palladium(111) on Al2SiO5(001) | ML-r²SCAN+rVV10 with HSE06 band edges | electron barrier 4.19 eV
CoCuNi2 in #225 | ML-DFT (r2SCAN) | bulk modulus 202 GPa
monolayer MoSSe (S side down) on PdTe2 | ML-r²SCAN+rVV10 | unrelaxed work of separation 0.29 J/m²
Pd in Fm-3m, dilute Fe solute | ML-DFT (r2SCAN) | heat of solution from its element -0.81 eV
Bi2SbSe5 in #164, (0001) face | ML-r²SCAN+rVV10 | surface energy 0.14 J/m2
HfNbN2 in P4/mmm, (110) surface | ML-DFT (r2SCAN) | work function 2.48 eV
amorphous Al2O3–B2O3 (71 mol% Al2O3, 29 mol% B2O3) | ML-r²SCAN+rVV10 (remark: a learned potential made the glass) | formation energy -3.01 eV/atom
1L-WSe2–amorphous B0.7Sc0.3O1.5 interface | ML-r²SCAN with hybrid band edges (remark: a learned potential made the glass; this method failed a lab check) | electron barrier 2.13 eV
amorphous (P2O5)0.418(K2O)0.221(MgO)0.361 | ML-DFT (r2SCAN) (remark: a learned potential made the glass) | static dielectric constant 6.12
Y2Co17 in R-3m | ML-DFT (r2SCAN) | plasma frequency 3.63 eV
F-43m InSb(110) on I-42d CuInS2(101) | ML-r²SCAN+rVV10 (remark: this method failed a lab check) | work of separation 0.64 J/m²
Ca2LaNbO6 in P21/c | ML-hybrid DFT (HSE06) | predicted band gap 4.92 eV